Neural-network predictions for real and hypothetical materials (not simulated directly):

ML-r2SCAN meta-GGA run on TaHTeSe (space group #160) finished: high-frequency dielectric constant ε_∞ (r2SCAN) = 11.5
ML-r2SCAN meta-GGA run on platinum monogermanide (space group #62) finished: electron-phonon resistivity at 300 K = 22.3 μΩ-cm
ML-r2SCAN+rVV10 with HSE06 band edges run on CuAu(101)–Si3N4(10−10) (β-silicon nitride structure) interface finished: φ_Bn = 3.92 eV
ML-r2SCAN meta-GGA run on PbTe2O6 (space group #15) finished: ε_inf = 4.48